# ML estimates for materials that may not exist

Lu2Te2S2O13 (space group P-1) | ML-r2SCAN | incompressibility K 32 GPa